Predictions of a model fitted to DFT for known or invented materials (not first-principles results):

When glassy SnO$_{2}$-WO$_{3}$-Al$_{2}$O$_{3}$ (molar ratio 82.5:11.6:5.8) is calculated with ML-r2SCAN+rVV10 (remark: a learned potential made the glass), the formation energy is -1.9 eV/atom.

When glassy SiO$_{2}$-TiO$_{2}$-ZrO$_{2}$ (16 mol% TiO$_{2}$ and 13 mol% ZrO$_{2}$, balance SiO$_{2}$) is calculated with ML-r2SCAN+rVV10 (remark: a learned potential made the glass), the formation energy is -3.1 eV/atom.